These calculated values have been blurred a little, so none is exact.

Within the approximate r2SCAN approximation, the ideal work of separation with unrelaxed surfaces for a crystalline NbAlN2 gate electrode on a-Al2O3, with 2 O/nm² at the interface (remark: a learned potential made the glass) takes the value about 3.64 J m-2.
In approximate r2SCAN, the ideal work of separation with unrelaxed surfaces associated with a crystalline MoW gate electrode on a-Al2O3, with 7 O/nm² at the interface (remark: a learned potential made the glass) is 2.1 J m-2.
For ML WSSe (Se side down) on a NiTe2 electrode, approximate r2SCAN+rVV10 gives the work of separation without relaxation as about 0.5 J m-2.
The approximate r2SCAN value of the ideal work of separation with unrelaxed surfaces for crystalline Ni3Al on amorphous Al2O3 (remark: a learned potential made the glass) is about 1.59 J m-2.
The work of separation without relaxation obtained with approximate r2SCAN+rVV10 for ML SnSe on a V (100) electrode (remark: the sheet didn't stay whole) is 4.9 J m-2.
